Cmce KO(111) on Pa-3 MgTe2(100); ML-r2SCAN+rVV10 with HSE06 band edges; barrier height for holes going from the film to the substrate: 0.5 eV
hafnium trisulfide (001)/sodium chloride (100) heterojunction; ML-r2SCAN+rVV10 with HSE06 band edges; barrier height for holes going from the film to the substrate: 1.0 eV
copper tungsten sulfide (001)/barium zinc oxysulfide (010) heterojunction; ML-r2SCAN+rVV10 with HSE06 band edges; barrier height for holes going from the film to the substrate: -0.3 eV
hexagonal cadmium sulfide (11-20)/trigonal germanium dioxide (10-11) heterojunction; ML-r2SCAN+rVV10 with HSE06 band edges; barrier height for holes going from the film to the substrate: 2.4 eV
ScAl3C3 (0001)/CaMg2As2 (0001) heterojunction; ML-r2SCAN+rVV10 with HSE06 band edges; barrier height for holes going from the film to the substrate: 0.8 eV
Ba3In2O6 (001)/TmNiSb (100) heterojunction; ML-r2SCAN+rVV10 with HSE06 band edges (remark: 4f levels left out); barrier height for holes going from the film to the substrate: -2.5 eV
sodium lutetium sulfide (10-14)/Mg2PN3 (100) heterojunction; ML-r2SCAN+rVV10 with HSE06 band edges; barrier height for holes going from the film to the substrate: -0.3 eV
Fm-3m MgS(100) on I4/mmm Rb2CaH4(001); ML-r2SCAN+rVV10 with HSE06 band edges; barrier height for holes going from the film to the substrate: 1.0 eV
zinc orthostannate (010) [spinel (110)]/CsS (101) heterojunction; ML-r2SCAN+rVV10 with HSE06 band edges; barrier height for holes going from the film to the substrate: -1.1 eV
lithium zinc phosphide (110)/hafnium trisulfide (001) heterojunction; ML-r2SCAN+rVV10 with HSE06 band edges; barrier height for holes going from the film to the substrate: 1.6 eV
lanthanum oxysulfide (0001)/thulium nitride (100) heterojunction; ML-r2SCAN+rVV10 with HSE06 band edges (remark: 4f levels left out); barrier height for holes going from the film to the substrate: -1.9 eV
hexagonal boron nitride (0001)/neodymium phosphate (001) heterojunction; ML-r2SCAN+rVV10 with HSE06 band edges (remark: 4f levels left out); barrier height for holes going from the film to the substrate: 1.9 eV
cesium tellurium bromide (111)/strontium oxide (100) heterojunction; ML-r2SCAN+rVV10 with HSE06 band edges; barrier height for holes going from the film to the substrate: -1.1 eV
neodymium aluminate (10-14)/indium nitride (11-20) heterojunction; ML-r2SCAN+rVV10 with HSE06 band edges (remark: 4f levels left out); barrier height for holes going from the film to the substrate: -1.9 eV
zinc gallium selenide (100)/Ga2AsP (001) [zincblende (100)] heterojunction; ML-r2SCAN+rVV10 with HSE06 band edges; barrier height for holes going from the film to the substrate: -1.3 eV
Ba4Sb2O (001)/magnesium chloride (0001) heterojunction; ML-r2SCAN+rVV10 with HSE06 band edges; barrier height for holes going from the film to the substrate: 5.7 eV